triclinic Cd3Li2S3SiTe3 [P1, No. 1], temperature: 300
functional: ML-r2SCAN
κ_L (avg., isotopically pure, 300 K, r2SCAN-BTE): 2.38 W m-1 K-1